Machine-learning estimates, not calculations

Fm-3m ThN(110) on Fd-3m TiW(110) [bcc (110)] by ML-r2SCAN+rVV10 -> work of separation W_sep 3.12 J/m^2